Task: estimate the ML-r²SCAN result for rhombohedral Ba$_{2}$La$_{2}$O$_{12}$SrW$_{2}$(01-12) surface (#148) (from the bulk band edges).
Answer: ionization potential (IP) 5.0 eV

Task: estimate the ML-r2SCAN with hybrid band edges result for a-B$_{0.6}$Ga$_{0.4}$O$_{1.5}$/4H-SiC (remark: a learned potential made the glass; this method failed a lab check).
Answer: conduction band offset (B$_{0.6}$Ga$_{0.4}$O$_{1.5}$ minus 4H-SiC) 1.0 eV

Q: What does ML-r2SCAN+rVV10 give for a-Si$_{0.29}$As$_{0.22}$Te$_{0.27}$Se$_{0.22}$ (remark: a learned potential made the glass)?
A: The mass density is 4.1 g/cc.

Task: estimate the ML model of a dielectric-dependent hybrid + spin-orbit coupling result for the Ag$_{0.5}$K$_{0.5}$NbO$_{3}$/lead hafnate heterojunction, strained to Y$_{0.5}$Bi$_{0.5}$Ga$_{0.75}$Lu$_{0.25}$O$_{3}$ (001) (remark: this method failed a lab check).
Answer: valence band offset ΔE$_{v}$ (positive if lower in PbHfO$_{3}$) -0.4 eV

Task: estimate the ML-HSE result for triclinic strontium copper fluoride SrCu$_{2}$F$_{8}$ (#1).
Answer: predicted E$_{gap}$ 3.2 eV

Task: estimate the ML model of a dielectric-dependent hybrid + spin-orbit coupling result for the β-Ga$_{2}$O$_{3}$/β-Ga$_{1.75}$Al$_{0.25}$O$_{3}$ heterojunction, strained to β-Al$_{0.75}$In$_{0.5}$Ga$_{0.75}$O$_{3}$ (−201) (remark: this method failed a lab check).
Answer: conduction band offset ΔE$_{c}$ (positive if lower in β-Ga$_{2}$O$_{3}$) 0.2 eV

Task: estimate the ML-r2SCAN+rVV10 with HSE06 band edges result for WSSe monolayer (Se side down) on an yttrium(10-10) electrode (remark: this method failed a lab check).
Answer: φ$_{Bn}$ 0.7 eV

Q: What does ML-r²SCAN give for Eu3Nb2H10 (P-6m2)?
A: The unscreened plasma frequency is 0.6 eV.

Task: estimate the ML-r2SCAN+D3 result for a-Ge$_{0.21}$Si$_{0.07}$Sb$_{0.15}$Te$_{0.46}$S$_{0.11}$ (remark: a learned potential made the glass).
Answer: energy of formation 0.0 eV atom⁻¹

Task: estimate the ML-r²SCAN result for BaPd2Sb3 (F-43m).
Answer: E$_{form}$ -0.6 eV atom⁻¹

Task: estimate the ML-r2SCAN with HSE06 band edges result for an Y-on-Ba antisite defect (Y$_{Ba}$) in cubic BaO$_{6}$RbWY (#216) (in the growth that favours it most) (remark: further charges may be stable).
Answer: E$_{form}$ (E$_{F}$ at midgap) 0.3 eV

Q: What does ML-r²SCAN give for trigonal calcium gallium carbide CaGa$_{2}$C$_{2}$(01-11) surface (#164)?
A: The ionization potential (IP) is 3.3 eV.

Task: estimate the ML-HSE result for monoclinic FFeNbO$_{3}$(001) surface (#11) (from the bulk band edges).
Answer: ionization potential (IP) 6.2 eV

Task: estimate the ML-r2SCAN+rVV10 result for a Cu$_{3}$Au(111) coating on carbon(111) (diamond type) (remark: this method failed a lab check).
Answer: work of separation W$_{sep}$ 1.2 J m⁻²

Q: What does ML-DD-RSH-CAM give for a Sr vacancy defect (Vac$_{Sr}$) in tetragonal strontium aluminum tantalum oxide Sr$_{2}$AlTaO$_{6}$ (#123) (remark: further charges may be stable)?
A: The (0/+1) level relative to the valence band maximum is 1.1 eV.

Q: What does ML-r²SCAN give for rhombohedral Hf-Rh-Ag compound Hf$_{2}$Rh$_{3}$Ag$_{2}$ (#166)?
A: The bulk modulus B is 154 GPa.

Task: estimate the ML-HSE06 + spin-orbit coupling result for In0.3125Ga0.6875As/In0.625Ga0.375As0.125P0.875 on InP(001) (remark: this method failed a lab check).
Answer: valence band offset ΔE$_{v}$ (positive if lower in In$_{0.625}$Ga$_{0.375}$As$_{0.125}$P$_{0.875}$) 0.3 eV

Task: estimate the ML-HSE result for rhombohedral As$_{2}$Ca$_{3}$CdSe$_{2}$Zn (#160).
Answer: ε$_{∞}$ 7.5

Q: What does an ML model of a dielectric-dependent hybrid + spin-orbit coupling give for the sodium antimonate/calcium zirconate heterojunction, strained to Ba$_{0.5}$Sr$_{0.5}$TiO$_{3}$ (001) (remark: this method failed a lab check)?
A: The valence band offset ΔE$_{v}$ (positive if lower in CaZrO$_{3}$) is -0.3 eV.

Q: What does ML-r²SCAN give for W$_{0.74}$P$_{0.26}$ metallic glass (remark: a learned potential made the glass)?
A: The mass density is 15.7 g/cc.

Task: estimate the ML-r²SCAN result for CrZr on a-HfO$_{2}$ (remark: a learned potential made the glass; this method failed a lab check).
Answer: Φ$_{m}$,eff 3.5 eV

Task: estimate the ML-r2SCAN with hybrid band edges result for a-Ta$_{0.6}$Al$_{0.4}$O$_{2.1}$/silicon (remark: a learned potential made the glass; this method failed a lab check).
Answer: conduction band offset (Ta$_{0.6}$Al$_{0.4}$O$_{2.1}$ minus Si) 0.9 eV

Q: What does ML-r²SCAN give for orthorhombic vanadium arsenide VAs(311) surface (#63)?
A: The vacuum work function is 4.7 eV.

Q: What does ML-r2SCAN+rVV10 give for a zirconium(0001) coating on alumina(0001) (corundum type) (remark: this method failed a lab check)?
A: The work of separation W$_{sep}$ is 2.0 J m⁻².

Q: What does ML-r²SCAN give for tetragonal Hf-Mn-Ir-Pd compound Hf$_{4}$Mn$_{2}$IrPd (#83)?
A: The bulk modulus B is 174 GPa.

Task: estimate the ML-r2SCAN with HSE06 band edges result for Te on O's site in Y4GeO8 (Pnma) (in the growth that favours it most) (remark: further charges may be stable).
Answer: E$_{form}$ (E$_{F}$ at midgap) 3.5 eV

Q: What does ML-r2SCAN+rVV10 give for orthorhombic Ac$_{15}$AsBe$_{5}$Bi$_{4}$Se$_{15}$ (#25)?
A: The bulk modulus B is 63 GPa.

Q: What does ML-r2SCAN+D3 give for amorphous Ge13S87 (remark: a learned potential made the glass)?
A: The energy of formation is -0.1 eV atom⁻¹.

Q: What does ML-DD-RSH-CAM give for triclinic BeMg$_{7}$Se$_{4}$Te$_{4}$ (#1)?
A: The predicted E$_{gap}$ is 3.9 eV.

Task: estimate the ML-r²SCAN result for tetragonal Sc-Ta-Au compound Sc$_{4}$Ta$_{3}$Au (#123).
Answer: unscreened plasma frequency 3.9 eV

Task: estimate the ML-r²SCAN result for a neutral Co vacancy defect (Vac$_{Co}$) in zincblende CCo (Co-rich).
Answer: E$_{form}$ 1.9 eV

Q: What does ML-r2SCAN+rVV10 give for a-Ga$_{0.74}$In$_{0.1}$Sn$_{0.09}$Zn$_{0.07}$O$_{1.51}$ (remark: a learned potential made the glass)?
A: The Young's modulus (Y) is 119 GPa.